Output of a DFT surrogate for known or invented materials (not simulated directly):

We ran ML-HSE06 with spin–orbit coupling on InAlAs (In fraction 0.4375)/In$_{0.5}$Al$_{0.5}$As$_{0.9375}$Sb$_{0.0625}$, coherently strained to (001)-oriented InAs (remark: this method failed a lab check) and found that its VBO (In$_{0.4375}$Al$_{0.5625}$As − In$_{0.5}$Al$_{0.5}$As$_{0.9375}$Sb$_{0.0625}$) is -0.06 eV. When InAsP (P fraction 0.0625)/InGaAs (In fraction 0.6875), coherently strained to (001)-oriented InP is calculated with ML-HSE06 with spin–orbit coupling (remark: this method failed a lab check), the VBO (InAs$_{0.9375}$P$_{0.0625}$ − In$_{0.6875}$Ga$_{0.3125}$As) is 0.07 eV. When In$_{0.375}$Ga$_{0.625}$As$_{0.5625}$P$_{0.4375}$/InGaP (In fraction 0.3125), coherently strained to (001)-oriented GaAs is calculated with ML-HSE06 with spin–orbit coupling (remark: this method failed a lab check), the VBO (In$_{0.375}$Ga$_{0.625}$As$_{0.5625}$P$_{0.4375}$ − In$_{0.3125}$Ga$_{0.6875}$P) is 0.30 eV. When ZnCdSe (Zn fraction 0.1875)/HgCdSe (Hg fraction 0.0625), coherently strained to (001)-oriented ZnTe is calculated with ML-HSE06 with spin–orbit coupling (remark: this method failed a lab check), the VBO (Zn$_{0.1875}$Cd$_{0.8125}$Se − Hg$_{0.0625}$Cd$_{0.9375}$Se) is -0.03 eV. We ran ML-HSE06 with spin–orbit coupling on In0.9375Ga0.0625As/In0.9375Al0.0625As0.5625Sb0.4375 on InP(001) (remark: this method failed a lab check) and found that its VBO (In$_{0.9375}$Ga$_{0.0625}$As − In$_{0.9375}$Al$_{0.0625}$As$_{0.5625}$Sb$_{0.4375}$) is -0.51 eV. When AlAsP (P fraction 0.8125)/InGaP (In fraction 0.25), coherently strained to (001)-oriented GaAs is calculated with ML-HSE06 with spin–orbit coupling (remark: this method failed a lab check), the VBO (AlAs$_{0.1875}$P$_{0.8125}$ − In$_{0.25}$Ga$_{0.75}$P) is -0.43 eV. When In$_{0.1875}$Ga$_{0.8125}$As$_{0.4375}$Sb$_{0.5625}$/In$_{0.1875}$Ga$_{0.8125}$As$_{0.1875}$Sb$_{0.8125}$, coherently strained to (001)-oriented InP is calculated with ML-HSE06 with spin–orbit coupling (remark: this method failed a lab check), the VBO (In$_{0.1875}$Ga$_{0.8125}$As$_{0.4375}$Sb$_{0.5625}$ − In$_{0.1875}$Ga$_{0.8125}$As$_{0.1875}$Sb$_{0.8125}$) is -0.25 eV. We ran ML-HSE06 with spin–orbit coupling on In0.3125Ga0.6875N/Mg0.125Zn0.875O on In0.125Ga0.875N(0001) (remark: this method failed a lab check) and found that its VBO (In$_{0.3125}$Ga$_{0.6875}$N − Mg$_{0.125}$Zn$_{0.875}$O) is 0.33 eV. We ran ML-HSE06 with spin–orbit coupling on Cd$_{0.25}$Mg$_{0.75}$S$_{0.875}$Se$_{0.125}$/tin, coherently strained to (001)-oriented InP (remark: this method failed a lab check) and found that its VBO (Cd$_{0.25}$Mg$_{0.75}$S$_{0.875}$Se$_{0.125}$ − Sn) is -2.07 eV. When In$_{0.4375}$Al$_{0.5625}$P$_{0.625}$Sb$_{0.375}$/In$_{0.5}$Al$_{0.4375}$Ga$_{0.0625}$As$_{0.875}$Sb$_{0.125}$, coherently strained to (001)-oriented In$_{0.625}$Al$_{0.375}$As is calculated with ML-HSE06 with spin–orbit coupling (remark: this method failed a lab check), the VBO (In$_{0.4375}$Al$_{0.5625}$P$_{0.625}$Sb$_{0.375}$ − In$_{0.5}$Al$_{0.4375}$Ga$_{0.0625}$As$_{0.875}$Sb$_{0.125}$) is 0.05 eV. We ran ML-HSE06 with spin–orbit coupling on In$_{0.5625}$Al$_{0.1875}$Ga$_{0.25}$As/Al$_{0.9375}$Ga$_{0.0625}$As$_{0.9375}$P$_{0.0625}$, coherently strained to (001)-oriented InP (remark: this method failed a lab check) and found that its VBO (In$_{0.5625}$Al$_{0.1875}$Ga$_{0.25}$As − Al$_{0.9375}$Ga$_{0.0625}$As$_{0.9375}$P$_{0.0625}$) is 0.26 eV. When Si0.3125Ge0.6875/Ge on GaAs(110) is calculated with ML-HSE06 with spin–orbit coupling (remark: this method failed a lab check), the VBO (Si$_{0.3125}$Ge$_{0.6875}$ − Ge) is -0.21 eV.